Machine-learning estimates, not calculations

Formula; Space group; System; Theory; Remark; Result
cubic In2O3; -; F–S defect pair (F_i–S_O); ML-predicted HSE06; -; binding energy (Fermi level at the conduction band minimum, positive if bound) 0.26 eV
m-HfO2; -; Li–Be defect pair (Li_i–Be_Hf); estimated HSE06; -; binding energy (Fermi level in the middle of the gap, positive if bound) 1.81 eV
α-SnO; P4/nmm; C on Sn's site next to P on O's site; ML-HSE06; -; binding energy (neutral defects, positive if bound) 1.62 eV
BAs; F-43m; Cd migration by the vacancy mechanism, zinc-blende, on B's site, paired with a vacancy of B, charge -4; ML-predicted HSE06; -; migration barrier 4.01 eV
HfZrO4 (hafnium zirconium oxide); Pc; Te–B defect pair (Te_O–B_Hf), an ordered alloy; ML-predicted HSE06; shallow levels aren't counted; trap level Et − Ev (−1/−3) 5.3 eV
zinc blende SiGe; -; Ni–P defect pair (Ni_i–P_Ge), an ordered alloy; ML-predicted HSE06; shallow levels aren't counted; trap level Et − Ev (+1/0) 1.02 eV
HfSiO4; I41/amd; Mg on Si's site next to Ta on Si's site; ML-HSE06; shallow levels aren't counted; trap level Et − Ev (−1/−2) 6.21 eV
beta-Ga2O3; C2/m; Sr–Cl defect pair (Sr_Ga–Cl_O); surrogate HSE06; -; binding energy (Cl_O⁺¹ + Sr_Ga⁻¹ ⇌ (Cl_O-Sr_Ga)⁰, positive if bound) 0.53 eV
ZrSiO4; I41/amd; F on O's site next to F on O's site; ML-HSE06; -; binding energy (F_O⁺¹ + F_O⁺¹ ⇌ (F_O-F_O)⁺², positive if bound) -0.18 eV
WSe2 (tungsten selenide); P6_3/mmc; interstitial Ti (Ti_i) diffusion, bulk 2H, charge state +2; ML-predicted r²SCAN; -; migration barrier 1.5 eV
α-Al2O3; R-3c; B on Al's site next to a vacancy of Al; ML-predicted HSE06; -; binding energy (Fermi level at the conduction band minimum, positive if bound) -0.94 eV
C; Fd-3m; Ni on C's site next to O on C's site; ML-predicted HSE06; shallow levels aren't counted; trap level Et − Ev (+1/0) 1.25 eV
cassiterite (SnO2); -; Si–In defect pair (Si_Sn–In_Sn); ML-estimated HSE06; shallow levels aren't counted; trap level Et − Ev (0/−1) 1.04 eV
quartz (SiO2); P3_221; Sc–P defect pair (Sc_Si–P_O); surrogate HSE06; -; binding energy (P_O⁻¹ + Sc_Si⁻¹ ⇌ (P_O-Sc_Si)⁻², positive if bound) -0.79 eV
monoclinic ZrO2; P2_1/c; S–Al defect pair (S_O–Al_Zr); ML-HSE06; shallow levels aren't counted; trap level Et − Ev (+1/−1) 2.3 eV
diamond cubic Si; Fd-3m; F–Be defect pair (F_i–Be_i); ML-estimated HSE06; shallow levels aren't counted; trap level Et − Ev (+1/−1) 1.04 eV
GeO2; P3121; C migration by the interstitial mechanism, α-quartz, charge 0; estimated HSE06; -; migration barrier 2.17 eV
SiC; P6_3mc; interstitial I (I_i) diffusion, 4H, charge state +3; surrogate HSE06; -; migration barrier 2.87 eV
Sc2O3; Ia-3; Y migration by the vacancy mechanism, bixbyite, on Sc's site, paired with a vacancy of Sc, charge -3; ML-predicted HSE06; -; migration barrier 2.75 eV
diamond-cubic Ge; -; K–Al defect pair (K_i–Al_Ge); surrogate HSE06; -; binding energy (Al_Ge⁻¹ + K_i⁺¹ ⇌ (Al_Ge-K_i)⁰, positive if bound) 0.41 eV
ZB InP; -; O–Hf defect pair (O_i–Hf_In); ML-estimated HSE06; -; binding energy (neutral defects, positive if bound) 0.39 eV
TaN; P-6m2; K migration by the vacancy mechanism, WC-type, on Ta's site, paired with a vacancy of Ta; ML-predicted r²SCAN; -; migration barrier 3.78 eV
BN; P63/mmc; Bi migration by the interstitial mechanism, hexagonal, charge -1; surrogate HSE06; -; migration barrier 0.47 eV
LiTaO3 (lithium tantalum oxide); R3c; vacancy-mediated S diffusion on the O sublattice, rhombohedral, charge state +2; surrogate r²SCAN; -; migration barrier 2.05 eV